Output of a DFT surrogate.

Calculations on monoclinic Re<sub>3</sub>K<sub>2</sub>S<sub>6</sub> (#15) with ML-DFT-HSE06 yield an estimated E<sub>g</sub> of 2.23 eV. With ML-DFT-HSE06, we obtain for Sr2ZnSb2 (Cmc21) an estimated E<sub>g</sub> of 0.73 eV. With ML-DFT-HSE06, we obtain for monoclinic Cr<sub>4</sub>Y<sub>4</sub>SiO<sub>20</sub> (#12) an estimated E<sub>g</sub> of 3.21 eV. With ML-DFT-HSE06, we obtain for orthorhombic YNbO<sub>8</sub>Se<sub>2</sub> (#64) an estimated E<sub>g</sub> of 3.82 eV. With ML-DFT-HSE06, we obtain for Ir2NiPt (I4/mmm) an estimated E<sub>g</sub> of 0.00 eV. Calculations on orthorhombic C<sub>5</sub>H<sub>4</sub>ClN<sub>3</sub>O<sub>2</sub> (#62) with ML-DFT-HSE06 yield an estimated E<sub>g</sub> of 3.50 eV. Calculations on monoclinic Ba<sub>4</sub>Sr<sub>3</sub>LiSb<sub>4</sub>OsO<sub>20</sub> (#14) with ML-DFT-HSE06 yield an estimated E<sub>g</sub> of 2.42 eV. With ML-DFT-HSE06, we obtain for monoclinic ZrLi<sub>2</sub>Fr<sub>2</sub>Te<sub>4</sub> (#11) an estimated E<sub>g</sub> of 2.17 eV. With ML-DFT-HSE06, we obtain for tetragonal Sn<sub>2</sub>CuIrHf<sub>2</sub> (#122) an estimated E<sub>g</sub> of 0.67 eV. Calculations on orthorhombic C<sub>6</sub>H<sub>10</sub>I<sub>2</sub>O<sub>4</sub> (#72) with ML-DFT-HSE06 yield an estimated E<sub>g</sub> of 3.85 eV. With ML-DFT-HSE06, we obtain for rhombohedral Ga<sub>4</sub>Co (#166) an estimated E<sub>g</sub> of 0.00 eV. Calculations on monoclinic TaCuF<sub>8</sub> (#4) with ML-DFT-HSE06 yield an estimated E<sub>g</sub> of 3.64 eV. With ML-GW (G0W0@r2SCAN), we obtain for monoclinic PdSiS<sub>4</sub> (#14) an estimated E<sub>g</sub> of 1.88 eV. With ML-DFT-HSE06, we obtain for tetragonal Ca<sub>2</sub>Na<sub>3</sub>BrCl<sub>6</sub> (#139) an estimated E<sub>g</sub> of 6.39 eV. With ML-DFT-HSE06, we obtain for monoclinic Au<sub>4</sub>MgCaF<sub>16</sub> (#15) an estimated E<sub>g</sub> of 4.30 eV. With ML-DD-RSH-CAM with spin-orbit coupling, we obtain for monoclinic InLaTeS (#7) an estimated E<sub>g</sub> of 0.78 eV. Calculations on orthorhombic AlSeI (#62) with ML-DFT-HSE06 yield an estimated E<sub>g</sub> of 3.52 eV. With ML-DFT-HSE06, we obtain for tetragonal CaSrCsH<sub>4</sub>F<sub>2</sub> (#107) an estimated E<sub>g</sub> of 2.79 eV. With ML-DD-RSH-CAM, we obtain for tetragonal Si<sub>2</sub>O<sub>3</sub>Cl<sub>2</sub> (#122) an estimated E<sub>g</sub> of 10.21 eV. Calculations on hexagonal Be<sub>8</sub>Li<sub>5</sub>Na<sub>3</sub>As<sub>8</sub> (#186) with ML-DFT-HSE06 yield an estimated E<sub>g</sub> of 1.60 eV. With ML-DD-r2SCANH, we obtain for AlPSe4 (C2) an estimated E<sub>g</sub> of 2.86 eV. With ML-DFT-HSE06, we obtain for CaCu3MoO5 (I4/mmm) an estimated E<sub>g</sub> of 0.04 eV. Calculations on monoclinic CrFeTlF<sub>6</sub> (#5) with ML-DFT-HSE06 yield an estimated E<sub>g</sub> of 3.60 eV. With ML-DFT-HSE06, we obtain for tetragonal WZnO<sub>4</sub> (#88) an estimated E<sub>g</sub> of 4.71 eV. Calculations on monoclinic AgNa<sub>5</sub>Ge<sub>2</sub>S<sub>7</sub> (#15) with ML-DD-r2SCANH with spin-orbit coupling yield an estimated E<sub>g</sub> of 3.87 eV. Calculations on tetragonal Hf<sub>2</sub>La<sub>2</sub>O<sub>5</sub>Se<sub>2</sub> (#139) with ML-DD-r2SCANH with spin-orbit coupling yield an estimated E<sub>g</sub> of 3.47 eV. Calculations on monoclinic SnBa<sub>2</sub>As<sub>2</sub> (#14) with ML-G0W0 with spin-orbit coupling yield an estimated E<sub>g</sub> of 1.02 eV. Calculations on La7FeNb24O72 (P1) with ML-DFT-HSE06 yield an estimated E<sub>g</sub> of 3.64 eV. Calculations on monoclinic MoSnAu<sub>2</sub>S<sub>6</sub> (#11) with ML-DFT-HSE06 yield an estimated E<sub>g</sub> of 0.46 eV. Calculations on trigonal AlMnSbO<sub>6</sub> (#149) with ML-DFT-HSE06 yield an estimated E<sub>g</sub> of 3.25 eV. With ML-DFT-HSE06, we obtain for monoclinic Al<sub>2</sub>GaK<sub>4</sub>Si<sub>3</sub>O<sub>12</sub>Br (#9) an estimated E<sub>g</sub> of 5.84 eV. Calculations on CaZnSnN2 (P21/c) with an ML model of an optimally tuned hybrid with spin-orbit coupling yield an estimated E<sub>g</sub> of 1.93 eV.